Estimated by a model fitted to DFT

estimated r²SCAN+rVV10 gives Hf2S (0001) [P63/mmc]/Pd3Te2 (021) [Cmcm] a work per unit area to separate the interface into two free surfaces of 3.62 J/m2. estimated r²SCAN+rVV10 predicts that Cu2HgSiSe4 (110) [Pmn21]/AlGaN2 (010) [Pmc21] [wurtzite (10-10)] has a work per unit area to separate the interface into two free surfaces of 0.75 J/m2. estimated r²SCAN+rVV10 gives Ti2InN (0001) [P63/mmc]/Nb5N6 (0001) [P63/mcm] a work per unit area to separate the interface into two free surfaces of 2.4 J/m2. estimated r²SCAN+rVV10 gives Fd-3m YRh2(110) on Pm-3m RbCaF3(110) (remark: this method failed a lab check: work of separation) a work per unit area to separate the interface into two free surfaces of 1.31 J/m2. estimated r²SCAN+rVV10 predicts that LaCu2 (0001) [P6/mmm]/Ba2OTe (001) [P4/nmm] (remark: this method failed a lab check: work of separation) has a work per unit area to separate the interface into two free surfaces of 0.72 J/m2. estimated r²SCAN+rVV10 gives AlB2 (0001) [P6/mmm]/Nb (111) [Im-3m] a work per unit area to separate the interface into two free surfaces of 4.88 J/m2. estimated r²SCAN+rVV10 predicts that Ta (110) [Im-3m]/Ni3C (01-12) [R-3c] has a work per unit area to separate the interface into two free surfaces of 4.92 J/m2. estimated r²SCAN+rVV10 predicts that Al (110) [Fm-3m]/Nd2O2S (0001) [P-3m1] (remark: this method failed a lab check: work of separation) has a work per unit area to separate the interface into two free surfaces of 1.07 J/m2. estimated r²SCAN+rVV10 predicts that CuS2 (100) [Pa-3]/Mo (100) [Im-3m] has a work per unit area to separate the interface into two free surfaces of 4.17 J/m2. estimated r²SCAN+rVV10 gives CdF2 (111) [Fm-3m]/BaCu2O2 (100) [I41/amd] a work per unit area to separate the interface into two free surfaces of 0.82 J/m2. estimated r²SCAN+rVV10 predicts that CaAgAs (10-10) [P-62m]/BeO (11-20) [P63mc] has a work per unit area to separate the interface into two free surfaces of 0.61 J/m2. estimated r²SCAN+rVV10 predicts that Pnna SnWO4(010) on P42/mnm Bi2MgO6(101) has a work per unit area to separate the interface into two free surfaces of 2.5 J/m2. estimated r²SCAN+rVV10 predicts that a K (110) coating on rock salt-type HfN (110) (remark: this method has passed no lab check, and failed one on pairs that react) has a reversible work per unit area to separate the interface into two free surfaces of 1.26 J/m2. estimated r²SCAN+rVV10 predicts that TiSi2 (001) [Cmcm]/LaCd (100) [Pm-3m] has a work per unit area to separate the interface into two free surfaces of 2.42 J/m2. estimated r²SCAN+rVV10 predicts that Co2B (110) [I4/mcm]/SrS (100) [Fm-3m] (remark: this method failed a lab check: work of separation) has a work per unit area to separate the interface into two free surfaces of 1.35 J/m2. estimated r²SCAN+rVV10 gives P63/mmc NiSb(10-11) on I4/mcm SrS2(100) (remark: this method failed a lab check: work of separation) a work per unit area to separate the interface into two free surfaces of 1.57 J/m2. estimated r²SCAN+rVV10 predicts that CdTe (110) [F-43m]/TlInS2 (0001) [P63/mmc] has a work per unit area to separate the interface into two free surfaces of 0.21 J/m2. estimated r²SCAN+rVV10 gives BN (110) [F-43m]/HgCdO2 (100) [C2/m] a work per unit area to separate the interface into two free surfaces of 1.46 J/m2. estimated r²SCAN+rVV10 gives Co (0001) [P63/mmc]/Sr3Sn2O7 (100) [Cmcm] (remark: this method failed a lab check: work of separation) a work per unit area to separate the interface into two free surfaces of 0.74 J/m2. estimated r²SCAN+rVV10 gives Ag (110) [Fm-3m]/Ge (110) [Fd-3m] (remark: this method failed a lab check: work of separation) a work per unit area to separate the interface into two free surfaces of 1.64 J/m2. estimated r²SCAN+rVV10 predicts that F-43m ScNiSb(110) on I-42m Cu2ZnSiTe4(110) has a work per unit area to separate the interface into two free surfaces of 1.23 J/m2. estimated r²SCAN+rVV10 predicts that LaTe (100) [Fm-3m]/NaErS2 (0001) [R-3m] (remark: this method failed a lab check: work of separation) has a work per unit area to separate the interface into two free surfaces of 0.74 J/m2. estimated r²SCAN+rVV10 predicts that YNiBi (100) [F-43m]/HfO2 (11-1) [P21/c] has a work per unit area to separate the interface into two free surfaces of 1.34 J/m2. estimated r²SCAN+rVV10 predicts that Ti2N (110) [P42/mnm]/CdBr2 (0001) [P63mc] (remark: this method failed a lab check: work of separation) has a work per unit area to separate the interface into two free surfaces of 1.48 J/m2. estimated r²SCAN+rVV10 predicts that Yb (111) [Fm-3m]/YH2 (111) [Fm-3m] has a work per unit area to separate the interface into two free surfaces of 1.52 J/m2. estimated r²SCAN+rVV10 gives NbIr (101) [P4/mmm]/Ir (111) [Fm-3m] a work per unit area to separate the interface into two free surfaces of 5.25 J/m2. estimated r²SCAN+rVV10 gives MnPd (110) [P4/mmm]/Mg2Sn (111) [Fm-3m] (remark: this method failed a lab check: work of separation) a work per unit area to separate the interface into two free surfaces of 1.81 J/m2. estimated r²SCAN+rVV10 predicts that a Cu (001) coating on α-MoB-type WB (110) (remark: this method has passed no lab check, and failed one on pairs that react) has a reversible work per unit area to separate the interface into two free surfaces of 3.21 J/m2. estimated r²SCAN+rVV10 gives R-3c Ti2O3(11-20) on P-421m AgYTe2(101) (remark: this method failed a lab check: work of separation) a work per unit area to separate the interface into two free surfaces of 0.84 J/m2. estimated r²SCAN+rVV10 predicts that InP (110) [F-43m]/BN (110) [F-43m] has a work per unit area to separate the interface into two free surfaces of 0.28 J/m2. estimated r²SCAN+rVV10 gives GaN (100) [F-43m]/LaP (100) [Fm-3m] a work per unit area to separate the interface into two free surfaces of 3.27 J/m2. estimated r²SCAN+rVV10 predicts that Pm-3m PdCu3(100) on Pmmn Cu3Al(001) has a work per unit area to separate the interface into two free surfaces of 3.47 J/m2.